HfMo₂S₂Te₄ (P3m1, No. 156)
functional: ML-HSE06 hybrid DFT
estimated E_g: 0.00 eV

NbV4Ta (F-43m)
functional: ML-HSE06 hybrid DFT
estimated E_g: 0.00 eV

GaLi₉O₁₄PtRh₃ (P2₁, No. 4)
functional: ML-HSE06 hybrid DFT
estimated E_g: 1.11 eV

Hf3In10Ge5N18 (Cm)
functional: ML-HSE06 hybrid DFT
estimated E_g: 0.95 eV

LuO₄Pa (R32, No. 155)
functional: ML-HSE06 hybrid DFT
estimated E_g: 4.74 eV

Cl₃CuO₁₄S₂Sc₃Sr₆ (P1̄, No. 2)
functional: ML-HSE06 hybrid DFT
estimated E_g: 2.84 eV

O₁₂S₃Sc₂Tl₂ (P2₁3, No. 198)
functional: ML-HSE06 hybrid DFT
estimated E_g: 6.15 eV

GeSnTe₅Zn₃ (P1̄, No. 2)
functional: ML-HSE06 hybrid DFT
estimated E_g: 1.23 eV

K4MnO4 (P-1)
functional: ML-HSE06 hybrid DFT
estimated E_g: 2.26 eV

HgSiTe₃ (C2/m, No. 12)
functional: ML-HSE06 with spin-orbit coupling
estimated E_g: 0.84 eV

AlBa₄NbO₈ (Cmmm, No. 65)
functional: ML-HSE06 hybrid DFT
estimated E_g: 4.06 eV

Cd₄Cu₃PbSe₁₆Zn₈ (P4̄m2, No. 115)
functional: an ML model of an optimally tuned hybrid with spin-orbit coupling
estimated E_g: 0.86 eV

AgBr₅Cs₂Hg (P4̄, No. 81)
functional: ML-HSE06 hybrid DFT
estimated E_g: 2.05 eV

Ni2BeN2 (C2/m)
functional: ML-HSE06 hybrid DFT
estimated E_g: 0.06 eV

CN₄NbTi₄ (I4/mmm, No. 139)
functional: ML-HSE06 hybrid DFT
estimated E_g: 0.00 eV

ordered I₀.₅Cl₀.₅O (P2₁/m, No. 11)
functional: ML-HSE06 hybrid DFT
estimated E_g: 3.33 eV

AgAsK₂Se₄ (I4̄, No. 82)
functional: ML-HSE06 hybrid DFT
estimated E_g: 1.52 eV

Na2YbCrO4(PO4) (Ibca)
functional: ML-HSE06 hybrid DFT
estimated E_g: 4.36 eV

Rb₃S₆U₂Y (C2/m, No. 12)
functional: ML-HSE06 hybrid DFT
estimated E_g: 0.70 eV

Ba₂Hf₇O₁₆ (Pnma, No. 62)
functional: ML-DD-r2SCANH with spin-orbit coupling
estimated E_g: 6.52 eV

GaInS₂Se₂Zn (C2, No. 5)
functional: ML-G0W0 with spin-orbit coupling
estimated E_g: 2.79 eV

AsLaSe₃ (C2, No. 5)
functional: ML-HSE06 hybrid DFT
estimated E_g: 1.70 eV

Mg3Cd4Hg2Te9 (P1)
functional: ML-evGW0
estimated E_g: 2.11 eV

Cs₂GeSb₃Se₁₁ (Pa3̄, No. 205)
functional: ML-HSE06 hybrid DFT
estimated E_g: 0.06 eV